A fitted model's guesses for real and hypothetical materials (not simulated directly):

When Sb(0001) on Sr-ended SrZrO3(101) (orthorhombic perovskite structure) is calculated with ML-r2SCAN+rVV10 (remark: this method failed a lab check), the interfacial cleavage energy is 0.36 J/m².

We ran ML-r2SCAN on the (112) surface of LaMn10Si2 (Immm) and found that its work function φ is 3.75 eV.

When BaPd3Sb2 (C2/m) is calculated with ML-r2SCAN, the ħω_p is 3.11 eV.

When a lead atom occupying an indium lattice site (PbIn) in AlIn2SnSb3O14 (P21/m, #11) is calculated with ML-DD-RSH-CAM (remark: further charges may be stable), the transition level ε(0/+) measured from the VBM is 2.79 eV.